Estimated by a model fitted to DFT

cubic Rh2P(100) on cubic PdGa(100) by surrogate r2SCAN+rVV10 → work of separation 3.5 J/m^2
Pm-3m CuAu3(100) on Ibam SiSe2(010) by surrogate r2SCAN+rVV10 (remark: this method failed a lab check: work of separation) → work of separation 0.6 J/m^2
cubic Ir(100) on orthorhombic NaMgF3(101) by surrogate r2SCAN+rVV10 (remark: this method failed a lab check: work of separation) → work of separation 0.7 J/m^2
cubic PdCu3(111) on cubic LaMg3(111) by surrogate r2SCAN+rVV10 → work of separation 2.7 J/m^2
I4/m Nb5Te4(110) on C2/m AlNbO4(20-1) by surrogate r2SCAN+rVV10 (remark: this method failed a lab check: work of separation) → work of separation 1 J/m^2
Cmcm SrSn(001) on P6/mmm YCo5(11-21) by surrogate r2SCAN+rVV10 → work of separation 2.2 J/m^2
Sr-terminated SrVO3(001) covered by Mo(110) by surrogate r2SCAN+rVV10 (remark: this method has passed no lab check, and failed one on pairs that react) → work of separation 1.2 J/m^2
cubic Ti2C(111) on rhombohedral B6As(01-12) by surrogate r2SCAN+rVV10 (remark: this method failed a lab check: work of separation) → work of separation 5 J/m^2
Pm-3m LaMg(100) on R-3m NaHoS2(10-14) by surrogate r2SCAN+rVV10 (remark: this method failed a lab check: work of separation) → work of separation 1.4 J/m^2
cubic CoSi2(111) on orthorhombic Cu2CdSiS4(010) by surrogate r2SCAN+rVV10 (remark: this method failed a lab check: work of separation) → work of separation 1.1 J/m^2
cubic LuMg(100) on rhombohedral RbLaO2(0001) by surrogate r2SCAN+rVV10 (remark: this method failed a lab check: work of separation) → work of separation 0.2 J/m^2
orthorhombic SrH2(001) on hexagonal ZnS(0001)A by surrogate r2SCAN+rVV10 → work of separation 0.8 J/m^2
cubic TiW(111) [bcc (111)] on hexagonal Zr(10-11) by surrogate r2SCAN+rVV10 → work of separation 4.2 J/m^2
P6/mmm BaAg5(10-10) on Fm-3m Au(100) by surrogate r2SCAN+rVV10 → work of separation 2.2 J/m^2
hexagonal LaGa2(0001) on hexagonal Er(0001) by surrogate r2SCAN+rVV10 → work of separation 3.1 J/m^2
cubic HfC(100) on cubic SmRh(100) by surrogate r2SCAN+rVV10 → work of separation 3.2 J/m^2
Al(111) on HfSi(210) (FeB structure) by surrogate r2SCAN+rVV10 (remark: this method has passed no lab check, and failed one on pairs that react) → work of separation 2.3 J/m^2
hexagonal AlB2(10-11) on cubic Mo(100) by surrogate r2SCAN+rVV10 → work of separation 4.3 J/m^2
Fd-3m LiGa(110) on Pnma YScO3(100) by surrogate r2SCAN+rVV10 (remark: this method failed a lab check: work of separation) → work of separation 1.1 J/m^2
Pd(111) on Ga2O3(010) (β-gallia structure) by surrogate r2SCAN+rVV10 (remark: this method failed a lab check: a work of adhesion's change between two substrates) → work of separation 1.8 J/m^2
tetragonal ZrAl3(001) on cubic Ag(110) by surrogate r2SCAN+rVV10 → work of separation 2.4 J/m^2
Im-3m Fe(110) on F-43m AlAs(110) by surrogate r2SCAN+rVV10 (remark: this method failed a lab check: work of separation) → work of separation 2.3 J/m^2
rhombohedral PdCoO2(0001) on cubic VN(100) by surrogate r2SCAN+rVV10 → work of separation 3.3 J/m^2
tetragonal Ni3P(110) on orthorhombic PtO2(100) by surrogate r2SCAN+rVV10 (remark: this method failed a lab check: work of separation) → work of separation 2.5 J/m^2